Neural-network predictions for possibly hypothetical materials.

formula	theory	remark	work of separation [J/m²]
lutetium oxide (110) (Ia-3) grown on cadmium germanium arsenide (100) (I-42d)	ML-r2SCAN+rVV10	this method failed a lab check	0.82
scandium trialuminide (100) (Pm-3m) grown on Bi2Se3O10 (110) (C2/c)	ML-r2SCAN+rVV10	this method failed a lab check	2.56
barium antimonate (10-12) (P-31m) grown on gallium fluoride (01-12) (R-3c)	ML-r2SCAN+rVV10	this method failed a lab check	1.19
magnesium titanate (0001) (R-3) grown on Bi2Te2S (0001) (R-3m)	ML-r2SCAN+rVV10	this method failed a lab check	0.37
SrHg (111) (Pm-3m) grown on dimolybdenum nitride (001) (I41/amd)	ML-r2SCAN+rVV10	this method failed a lab check	1.82
La3TaO7 (100) (Cmcm) grown on PZT 50/50 (110) (I4mm) [perovskite (100)]	ML-r2SCAN+rVV10	this method failed a lab check	2.21
lead bromide (100) (Pnma) grown on tantalum hemicarbide (0001) (P-3m1)	ML-r2SCAN+rVV10	this method failed a lab check	2.09
dicobalt silicide (001) (Pnma) grown on calcium selenide (100) (Fm-3m)	ML-r2SCAN+rVV10	this method failed a lab check	1.09
tungsten mononitride (10-12) (P-6m2) grown on platinum diphosphide (100) (Pa-3)	ML-r2SCAN+rVV10	this method failed a lab check	3.80
P63/mmc NiSb(0001) on Pm-3m TlCl(110)	ML-r2SCAN+rVV10	this method failed a lab check	1.17
KPrTe2 (10-14) (R-3m) grown on aluminum fluoride (01-12) (R-3c)	ML-r2SCAN+rVV10	this method failed a lab check	0.55
P4/mmm NbRu(101) on F-43m SiGe(110)	ML-r2SCAN+rVV10	this method failed a lab check	3.41
tantalum (111) (Im-3m) grown on Y2BiO2 (101) (I4/mmm)	ML-r2SCAN+rVV10	this method failed a lab check	2.26
lithium chloride (100) (Fm-3m) grown on niobium phosphide (001) (I41md), coincidence cell 2	ML-r2SCAN+rVV10	this method failed a lab check	1.04
Cmcm ScSi(001) on P63/mmc C(0001)	ML-r2SCAN+rVV10	this method failed a lab check	0.46
aluminum fluoride (01-12) (R-3c) grown on NiSi3P4 (100) (I-42m)	ML-r2SCAN+rVV10	this method failed a lab check	0.45
LiC (011) (Immm) grown on bismuth metasilicate (100) (Cmc21), coincidence cell 2	ML-r2SCAN+rVV10	this method failed a lab check	1.09
nickel(II) sulfide (10-11) (R3m) grown on 6H silicon carbide (0001)B	ML-r2SCAN+rVV10	this method failed a lab check	2.54
Sc3InN (100) (Pm-3m) grown on SrBi2O4 (100) (C2/m)	ML-r2SCAN+rVV10	this method failed a lab check	1.45
Pm-3m Ba3SnO(100) on P4/nmm SnO(001)	ML-r2SCAN+rVV10	this method failed a lab check	0.67
niobium nitride (10-10) (P-6m2) grown on hafnium tritelluride (001) (P21/m)	ML-r2SCAN+rVV10	this method failed a lab check	0.37
SrNbO3 (100) (Pnma) grown on LaRh (001) (Cmcm)	ML-r2SCAN+rVV10	this method failed a lab check	1.96
tungsten disilicide (001) (I4/mmm) grown on SrNb4O6 (001) (P4/mmm)	ML-r2SCAN+rVV10	this method failed a lab check	1.66
zinc tin arsenide (100) (I-42d) grown on Ca3GeO (121) (Imma)	ML-r2SCAN+rVV10	this method failed a lab check	1.49